# Approximate values from a learned model for materials that may not exist (not simulated directly)

At the ML-DFT-r2SCAN level, LiAgGeS3 in P63mc shows a static dielectric constant ε0 of 11.0.
At the ML-DFT-r2SCAN level, NiC2N4H2 in Pnnm shows a static dielectric constant ε0 of 5.38.
At the ML-DFT-r2SCAN level, Au2CdF8 in P4/mcc shows a static dielectric constant ε0 of 4.95.
According to ML-r2SCAN and HSE06, Ba3Cu2GeO10Sm2 in C2/m has a static dielectric constant ε0 of 16.9.
At the ML-r2SCAN and HSE06 level, HfHgO3 in P-1 shows a static dielectric constant ε0 of 15.5.
At the ML-r2SCAN+rVV10 level, sodium tin tribromide in R3c shows a static dielectric constant ε0 of 11.7.
According to ML-r2SCANh, Au2CuNbSe4 in P-42m has a static dielectric constant ε0 of 7.6.
At the ML-r2SCAN+U and HSE06 level, CaO6Si2Sr in C2/c shows a static dielectric constant ε0 of 7.9.
According to ML-DFT-r2SCAN, BiRhO in P213 has a static dielectric constant ε0 of 39.7.
According to ML-DFT-r2SCAN, CuGa3P2Te2 in P-1 has a static dielectric constant ε0 of 13.3.
At the ML-DFT-r2SCAN level, double antiperovskite I2Na6OS shows a static dielectric constant ε0 of 8.5.
At the ML-r2SCAN+U and HSE06 level, CaF6InV in P312 shows a static dielectric constant ε0 of 13.2.
According to ML-r2SCAN and r2SCAN+rVV10, MoOBr4 in Cm has a static dielectric constant ε0 of 8.0.
At the ML-r2SCAN and r2SCAN+rVV10 level, AuBrO2·3H2O in P-1 shows a static dielectric constant ε0 of 5.53.
According to ML-r2SCAN+U and HSE06, FeRh2O4 in I41/amd has a static dielectric constant ε0 of 11.5.
At the ML-DFT-r2SCAN level, O3SSi2 in P21 shows a static dielectric constant ε0 of 4.43.